Rough figures, taken from calculations and perturbed at random.

The value we adopt for the approximate r²SCAN (-/3-) defect level above the top of the valence band of B incorporated on the Be sublattice in bromellite (BeO) is about 7.7 eV.
The table lists the approximate HSE06 (0/-) defect level above the top of the valence band for F incorporated on the O sublattice neighboring F incorporated on the O sublattice in bixbyite O3Sc2 as 5.02 eV.
Approximate PBE0 predicts the (2-/3-) defect level above the top of the valence band for Ca incorporated on the Hf sublattice neighboring an O vacancy defect in monoclinic HfO2 (P21/c) (remark: at or just beyond a band edge in HSE06) to be 6.3 eV.
The value we adopt for the approximate r²SCAN (+/0) defect level above the top of the valence band of Li on Al's site next to Sc on Al's site in wurtzite AlN (P63mc) is 0.2 eV.
The entry for F incorporated on the O sublattice neighboring N incorporated on the O sublattice in α-quartz GeO2 (remark: F_O–N_O(+1) has rearranged away from the named sites; F_O–N_O(0) has rearranged away from the named sites) records the approximate HSE06 (+/0) defect level above the top of the valence band as 1.37 eV.
Turning to P incorporated on the Si sublattice neighboring the F interstitial in α-quartz O2Si (P3221) (remark: P_Si–F_i(0) is lower with its parts further apart; the host may rearrange around P_Si–F_i(-2)), the approximate HSE06 (0/2-) defect level above the top of the valence band amounts to 6.36 eV.
In the approximate r²SCAN description of F incorporated on the O sublattice neighboring an O vacancy defect in monoclinic O2Zr (P21/c), the (2+/+) defect level above the top of the valence band is about 3.34 eV.
Modelling Nb incorporated on the Zr sublattice neighboring a Zr vacancy defect in monoclinic O2Zr with approximate HSE06, one finds that the (3-/4-) defect level above the top of the valence band is about 4.75 eV.
The table lists the approximate r²SCAN (2+/+) defect level above the top of the valence band for Sc incorporated on the Hf sublattice neighboring an O vacancy defect in HfO2 (Pca21) as -0.56 eV.
Approximate PBE0 (+/-) defect level above the top of the valence band for the Cu interstitial in monoclinic HfO2 (P21/c): about 5.27 eV.
Modelling the H interstitial in sphalerite (SZn) with approximate r²SCAN, one finds that the (+/-) defect level above the top of the valence band is about 2.06 eV.
Next is C incorporated on the N sublattice neighboring an Al vacancy defect in wurtzite AlN (P63mc) (remark: C_N–v_Al(+4) can rearrange into a lower defect; C_N–v_Al(+4) may not be converged; C_N–v_Al(+3) can rearrange into a lower defect; C_N–v_Al(+3) may not be converged; C_N–v_Al can rearrange into a lower defect), where approximate HSE06 puts the (4+/3+) defect level above the top of the valence band at 0.46 eV.
